Estimated by a model fitted to DFT

Task: estimate the ML-predicted DFT-r2SCAN result for vacancy-mediated Cr diffusion on the C sublattice in C (space group Fd-3m, #227) (diamond-cubic, -2 charge state).
Answer: migration barrier 7.49 eV